ML-r²SCAN+rVV10 predicts that orthorhombic CoSi₂Bi in #59 has a bulk modulus of 71 GPa. ML-r²SCAN predicts that amorphous Si62Ta24La11Al3 oxide (remark: a learned potential made the glass) has a predicted gap with tail states of 4.03 eV. ML-r²SCAN on a learned potential's paths predicts that Mg migration by the vacancy mechanism in Mg2Ge7O16 in P-4b2 (charge: 2, path: the easiest) has a migration barrier of 1.28 eV. ML-r²SCAN gives orthorhombic Ag₅Sb in #59 a shear modulus of 22.3 GPa.